Approximate values from a learned model for possibly hypothetical materials (not calculations)

[ML-DFT (r2SCAN)] BaSr₃Ag₆Au₂ [I4̄, tetragonal]: plasma frequency = 3.18 eV
[ML-DFT (r2SCAN)] Cu₂Ga [P6̄2m, hexagonal]: plasma frequency = 7.08 eV